A fitted model's guesses for known or invented materials (not simulated directly):

ML-r²SCAN+rVV10 gives the ZrSiTe/single-layer PdS2 contact an unrelaxed work of adhesion of 0.27 J m-2.
ML-DFT-r2SCAN gives Mo3Y2O12 (space group P21) a CBM effective mass of 5.1 m_e.
ML-DFT-r2SCAN predicts that RbSbSiO5 (space group Pna21) has an electronic contribution to the dielectric constant of 2.89.
ML-DFT-HSE06 predicts that Co4Cd7CaO12 (space group Immm) has a predicted band gap of 1.27 eV.